Properties predicted by machine learning for real and hypothetical materials (not first-principles results):

ML-r2SCAN+rVV10 gives C13H16Bi2O2S (#2) a formation energy of -0.12 eV atom⁻¹.